Surrogate-model predictions

Hf on In's site next to La on In's site in bixbyite In2O3 was studied in ML-predicted HSE06, where its complex binding energy, Hf_In(+1) + La_In(+1) → Hf_In–La_In(+2) equals -0.11 eV. Interstitial Zr atoms in charge state +4 in YF3 (Pnma) (orthorhombic) was studied in surrogate HSE06, where its migration energy equals 2.39 eV.